Estimates for ideal, clean interfaces

Formula & Theory & Remark & Work of separation W$_{sep}$ [J/m²] \\
\hline
WC(11-20) (P-6m2)/AlAsO$_4$(01-12) (P3$_1$21) junction & estimated r2SCAN+rVV10 & this method failed a lab check: work of separation & 2.27 \\
CuAu(110) (P4/mmm)/Pb$_3$O$_4$(110) (Pbam) junction & estimated r2SCAN+rVV10 & this method failed a lab check: work of separation & 0.98 \\
Ti$_3$InN(100) (Pm-3m)/PtGeSe(100) (Pca2$_1$) junction & estimated r2SCAN+rVV10 & this method failed a lab check: work of separation & 2.62 \\
In(001) (I4/mmm)/ZrB$_2$(10-11) (P6/mmm) junction & estimated r2SCAN+rVV10 & - & 1.87 \\
Pt$_3$Sn(111)/anti-CdI2-structured Ta$_2$C(01−11) interface & estimated r2SCAN+rVV10 & this method has passed no lab check, and failed one on pairs that react & 3.73 \\
LuMg(110) (Pm-3m)/Nb(110) (Im-3m) junction & estimated r2SCAN+rVV10 & - & 3 \\
CoAl(110) on Ni2Si(100) (Co2Si structure) & estimated r2SCAN+rVV10 & this method has passed no lab check, and failed one on pairs that react & 3.78 \\
Cu$_3$PSe$_4$(010) (Pmn2$_1$)/YCuS$_2$(100) (Pnma) junction & estimated r2SCAN+rVV10 & - & 0.72 \\
F-43m InP(100) on Pnnm CaCl2(010) & estimated r2SCAN+rVV10 & - & 0.4 \\
IrO$_2$(100) (P4$_2$/mnm)/CsO(011) (Immm) junction & estimated r2SCAN+rVV10 & this method failed a lab check: work of separation & 0.86 \\
Y$_5$Si$_3$(10-10) (P6$_3$/mcm)/Ni(111) (Fm-3m) junction & estimated r2SCAN+rVV10 & - & 3.79 \\
YPd$_3$(111) (Pm-3m)/Ti$_3$InN(100) (Pm-3m) junction & estimated r2SCAN+rVV10 & - & 2.93 \\
CuS$_2$(100) (Pa-3)/NbFeSb(100) (F-43m) junction & estimated r2SCAN+rVV10 & this method failed a lab check: work of separation & 2.58 \\
WB(001) (I4$_1$/amd)/Hf(0001) (P6$_3$/mmc) junction & estimated r2SCAN+rVV10 & - & 5.19 \\
I4/mcm Hf2Si(001) on Fm-3m CoSi2(111) & estimated r2SCAN+rVV10 & - & 4.15 \\
Ru(0001) on Sc-ended ScB2(0001) (aluminium diboride structure) & estimated r2SCAN+rVV10 & this method has passed no lab check, and failed one on pairs that react & 4.57 \\
ZrB$_2$(10-11) (P6/mmm)/NbN(100) (Fm-3m) junction & estimated r2SCAN+rVV10 & - & 2.66 \\
Pm-3m YAg(110) on Pm-3m LaAlO3(110) & estimated r2SCAN+rVV10 & this method failed a lab check: work of separation & 2.24 \\
MgPd(100) (Pm-3m)/MgI$_2$(0001) (P-3m1) junction & estimated r2SCAN+rVV10 & this method failed a lab check: work of separation & 0.62 \\
ZnS(100) (F-43m)/BeS(100) (F-43m) junction & estimated r2SCAN+rVV10 & - & 1.11 \\
V(110) (Im-3m)/InGaP$_2$(100) (P-4m2) [zincblende (110)] junction & estimated r2SCAN+rVV10 & this method failed a lab check: work of separation & 3.11 \\
VB(010) (Cmcm)/RuO$_2$(101) (P4$_2$/mnm) junction & estimated r2SCAN+rVV10 & - & 4.54 \\
Ce(001)/C40-structured NbSi$_2$(0001) interface & estimated r2SCAN+rVV10 & this method has passed no lab check, and failed one on pairs that react & 2.96 \\
Li(110) (Im-3m)/TaIr$_3$(111) (Pm-3m) junction & estimated r2SCAN+rVV10 & - & 2.95 \\
Pm-3m AuZn(110) on I4/mmm SrGa4(112) & estimated r2SCAN+rVV10 & - & 1.73 \\
Na(110) (Im-3m)/SrCuAs(10-12) (P6$_3$/mmc) junction & estimated r2SCAN+rVV10 & this method failed a lab check: work of separation & 0.67 \\
Cmcm ZrSi2(021) on Pnma BiF3(101) & estimated r2SCAN+rVV10 & this method failed a lab check: work of separation & 0.7 \\
MgPdF$_6$(0001) (R-3)/BeO(11-20) (P6$_3$mc) junction & estimated r2SCAN+rVV10 & - & 0.47 \\
KLaO$_2$(0001) (R-3m)/GeSe(100) (Pnma) junction & estimated r2SCAN+rVV10 & - & 0.23 \\
Na(110)/MnP-structured PtSi(011) interface & estimated r2SCAN+rVV10 & this method has passed no lab check, and failed one on pairs that react & 1.6 \\
PdCu$_3$(110) (Pm-3m)/AgCoO$_2$(10-10) (P6$_3$/mmc) junction & estimated r2SCAN+rVV10 & this method failed a lab check: work of separation & 1.68 \\
Mo$_5$Ge$_3$(101) (I4/mcm)/CrB$_4$(001) (Pnnm) junction & estimated r2SCAN+rVV10 & - & 3.98 \\